compound  symmetry  method  remark  result
MgMo3O16As3  P-1, No. 2  ML-r2SCAN+U shifted to the HSE06 gap  -  direct-transition absorption onset at α = 1 × 10⁴ cm⁻¹ 2.09 eV
amorphous Sb25Ge34Te41  -  ML-r2SCAN+rVV10  a learned potential made the glass  ⟨CN⟩ 3.0
Li3KSe2  P-3m1, No. 164  ML-DFT (r2SCAN)  -  mean atomic volume 21.4 Å³ per atom
PbK4O3  P2_1, No. 4  ML-DFT (r2SCAN)  -  r2SCAN-calculated gap in the absence of spin-orbit effects 2.69 eV
RuTa2Te6  C2/m, No. 12  ML-r2SCAN+rVV10  -  colour parameter L* 68.8
Ti2ZrSi2Ge  Cm, No. 8  ML-DFT (r2SCAN)  -  calculated density 5.37 g/cm³
Al2PbSe2S2  Cccm, No. 66  ML-r2SCAN + spin-orbit coupling  -  r²SCAN bandgap including SOC 2.06 eV
Ti3LiS6  Cmmm  ML-DFT (r2SCAN)  -  stiffness matrix element C44 29.5 GPa
Mo2S3 on InGaP2(110)  -  ML-r2SCAN with HSE06 band edges  this method failed a lab check  p-type SBH 0.86 eV
Ni13Cu3ScGe13  P-3m1, No. 164  ML-DFT (r2SCAN)  -  electronic DOS g(E_F) 0.413 per eV per atom
Cmmm BiTi8O7 (010) on top of Pm-3m SrTiO3 (100)  -  ML-r2SCAN+rVV10  -  shortest interfacial contact distance 1.99 Å
Y12Zn10Ga4AgSn3  P63mc  ML-DFT (r2SCAN)  -  calculated density 6.24 g/cm³